Provenance: each value below was estimated by a machine-learned model emulating the named method, and none was calculated or measured. Some random noise has been added.

According to surrogate r²SCAN, the work of separation (relaxed, with the impurity staying on whichever surface gives the lower energy) for the Ti(0001)/fluorite-type CaF2(111) boundary decorated with sulfur at 0.42 monolayer coverage (remark: not checked against measurements) equals 0.5 J/m^2.
Using surrogate HSE, we find that the pair binding energy (energy released on pairing) for neutral defects for the O_N–Li_Al complex in AlN is 5.0 eV.
For the work of separation (relaxed, with the impurity staying on whichever surface gives the lower energy) for Ga(010) bonded to FeSi-type CoSi(001) with 1.3e15 atoms/cm² of titanium in between (remark: this method has passed no lab check, and failed one on pairs that react), the surrogate r²SCAN+rVV10 value is 4.24 J/m^2.
In the case of interstitial Au next to interstitial Ta in ZnTe (F-43m), the association energy (isolated defects minus complex) for neutral pair from neutral constituents from surrogate HSE is 1.1 eV.
For a system consisting of CaSi (CrB type) on SiGe(001) with zinc at an interstitial site at the interface (remark: an idealized interface), the surrogate r²SCAN interface segregation energy (lowest-energy interface site minus semiconductor bulk site) is about -1.8 eV.
Surrogate HSE predicts the E_bind (positive means attraction) for neutral defects for Be on Zr's site next to interstitial Mn in HfZrO4 (Pc, an ordered alloy) to be about 6.2 eV.
When gallium on a host lattice site at the plane of contact between CuAl (relaxed from COD 9017528) and Si(001) (remark: an idealized interface) is treated with surrogate r²SCAN, the segregation energy per atom (most stable interface position minus a position inside the semiconductor) is about -1.1 eV.
Density functional theory with surrogate HSE puts the binding energy Eb (positive if bound) for neutral pair from neutral constituents for Sb on Ge's site next to Zn on Ge's site in zinc-blende SiGe (F-43m, an ordered alloy) at 1.5 eV.
For reference, the surrogate HSE trap binding energy (last interstitial only, all species neutral, positive if trapped) for the Fe_i defect added to the In2V cluster in diamond-cubic germanium (Fd-3m) is 1.94 eV.
For interstitial Zn adjacent to a substitutional H impurity at the O site in quartz-type germanium(IV) oxide, we find the surrogate HSE binding energy (positive if they attract) (between neutral defects) to be 1.8 eV.
Using surrogate r²SCAN, we find that the separation energy per unit area (after relaxation, impurity kept on the side that minimizes the energy) for Cu(001) on HfO2(110) (polar orthorhombic hafnia type) with 5.5e14 aluminum atoms per square centimetre where the two meet (remark: not checked against measurements) is about 2.4 J/m^2.
Surrogate r²SCAN | the Ru(0001)/Ti-terminated tetragonal perovskite-type PbTiO3(100) junction incorporating an amount of carbon equivalent to 0.90 ML (remark: not checked against measurements) | film-substrate work of separation (including relaxation, with the impurity remaining on the surface where it is more stable) | 1.1 J/m^2
For a system consisting of tellurium substituting for Si at the plane of contact between Ta2Si and Si(001) (remark: an idealized interface), the surrogate r²SCAN best-site segregation energy is about -1.6 eV.
Using surrogate r²SCAN, we find that the segregation energy (final minus initial energy as the dopant leaves the semiconductor interior for the best interface site) for selenium substituting for Si at the plane of contact between MoAl5 and Si(111) (remark: an idealized interface) is about -1.4 eV.
